Values estimated by a neural network for real and hypothetical materials (not simulated directly)

We ran ML-r2SCAN+rVV10 on Fm-3m Al(111)/Fm-3m CeO2(111) (remark: this method failed a lab check) and found that its ideal work of separation is 1.85 J m-2.

We ran ML-r2SCAN+rVV10 on Pm-3m Ba3SnO(100)/P6_3mc CdSe(11-20) (remark: this method failed a lab check) and found that its ideal work of separation is 1.29 J m-2.

We ran ML-r2SCAN+rVV10 on Pm-3m PrHg(111) on C2/c Li3TaO4(001) (remark: this method failed a lab check) and found that its ideal work of separation is 1.13 J m-2.

We ran ML-r2SCAN+rVV10 on P-4m2 Si3Ge(112) [diamond structure (110)]/P2_13 ZrOS(100) (remark: this method failed a lab check) and found that its ideal work of separation is 1.83 J m-2.

We ran ML-r2SCAN+rVV10 on P6_3/mmc Ti3AlC2(0001)/Pmc2_1 InGaN2(100) [wurtzite (11-20)], coincidence cell 3 (remark: this method failed a lab check) and found that its ideal work of separation is 4.11 J m-2.

We ran ML-r2SCAN+rVV10 on P6_3mc AlN(10-10)/Fm-3m Rb2Se(111) (remark: this method failed a lab check) and found that its ideal work of separation is 0.59 J m-2.

We ran ML-r2SCAN+rVV10 on Im-3m K(110)/Pm-3m Rb3AuO(110), coincidence cell 4 (remark: this method failed a lab check) and found that its ideal work of separation is 0.40 J m-2.

When Fm-3m HfO2(110) on Ccce AuSn4(001) is calculated with ML-r2SCAN+rVV10 (remark: this method failed a lab check), the ideal work of separation is 0.88 J m-2.

When Fm-3m CaSe(100)/I-42m Cu2CdGeTe4(001) is calculated with ML-r2SCAN+rVV10 (remark: this method failed a lab check), the ideal work of separation is 0.59 J m-2.

We ran ML-r2SCAN+rVV10 on P-3m1 CaCd2Sb2(0001)/Cmcm TlI(001) (remark: this method failed a lab check) and found that its ideal work of separation is 0.47 J m-2.

We ran ML-r2SCAN+rVV10 on Pnnm RuSb2(110)/P3_121 Te(10-10) (remark: this method failed a lab check) and found that its ideal work of separation is 0.79 J m-2.

We ran ML-r2SCAN+rVV10 on I4/mcm Hf2Si(211)/Ia-3 Sc2O3(110) (remark: this method failed a lab check) and found that its ideal work of separation is 1.81 J m-2.

When P-3m1 MgBr2(0001)/Pnma Cr3C2(001) is calculated with ML-r2SCAN+rVV10 (remark: this method failed a lab check), the ideal work of separation is 0.46 J m-2.

When Pnma NiGe(001)/Pa-3 MgSe2(100) is calculated with ML-r2SCAN+rVV10 (remark: this method failed a lab check), the ideal work of separation is 1.08 J m-2.

We ran ML-r2SCAN+rVV10 on Fm-3m SrO(100)/R3m InGaZnO4(11-20) (remark: this method failed a lab check) and found that its ideal work of separation is 1.19 J m-2.

We ran ML-r2SCAN+rVV10 on P6/mmm AlB2(0001)/R-3m MgCN2(11-20) (remark: this method failed a lab check) and found that its ideal work of separation is 0.71 J m-2.